crystal & theory & interface energy [J/m²] \\
\hline
VPd₃ deposited on SiGe(110) & ML-DFT (r2SCAN) & -0.54 \\
TiRe deposited on CdS(0001) & ML-DFT (r2SCAN) & -0.22 \\
Mo₃Si deposited on 6H-SiC(000-1) & ML-DFT (r2SCAN) & 2.23 \\
Pd₅In₃ deposited on ZnS(001) & ML-DFT (r2SCAN) & 1.08 \\